Compound, Symmetry, Method, Remark, Result
Co2Ga3Sc2SrTb, P-1, ML-r²SCAN, 4f levels left out, estimated band gap 0.00 eV
Ni (001) on InTaO4 (−111), -, ML-r²SCAN+rVV10 with HSE06 band edges, -, Schottky barrier height for electrons 2.01 eV